# A fitted model's guesses for possibly hypothetical materials (not calculations)

Mn2NpPdSr8 in Cmmm by ML-r2SCAN+U => resistivity times mean free path along worst axis 86 ×10⁻¹⁶ Ω m²